ZrGe on top of CdTe(110) was studied in ML-r2SCAN, where its energy per unit interface area equals 0.66 J m-2.

AgMg(110) in contact with SrMoO4(112) was studied in ML-r2SCAN+rVV10 (remark: this method failed a lab check), where its reversible work per unit area to separate the interface into two free surfaces equals 0.82 J m-2.

Within an ML model of a dielectric-dependent hybrid with spin–orbit coupling, the KTaxNb1−xO3 (x = 0.25)/KxNa1−xTaO3 (x = 0.5) interface, coherently strained to (001)-oriented SrHfO3 (remark: this method failed a lab check) is found to have a valence band discontinuity ΔEv (positive if higher in KTa0.25Nb0.75O3) of 0.19 eV.

Within ML-r2SCAN+rVV10, non-crystalline Si31.4Ca4.3O58.5N5.8 (remark: a learned potential made the glass) is found to have a formation energy per atom of -2.81 eV/atom.

a-FeBiSiB (atomic ratio Fe:Bi:Si:B = 82:7:4:7) was studied in ML-r2SCAN (remark: a learned potential made the glass; the modulus is about 15% above a fully relaxed glass's), where its Young's modulus equals 120 GPa.

amorphous In42Sn39Zn19 oxide was studied in ML-r2SCAN+rVV10 (remark: a learned potential made the glass), where its volumetric mass density equals 6.61 g/cm3.

Within ML-r2SCAN+rVV10, AuLaCaTe3 [No. 11] is found to have an E_f of -1.39 eV/atom.

ZnSnF6(01-12) covered by hexagonal Co(10-10) was studied in ML-r2SCAN+rVV10 (remark: this method failed a lab check), where its work per unit area to separate the interface into two free surfaces equals 0.70 J m-2.